| Crystal | Symmetry | Functional | Incompressibility [GPa] |
|---|---|---|---|
| TiSiSb | P4/nmm, #129 | ML-r²SCAN | 118 |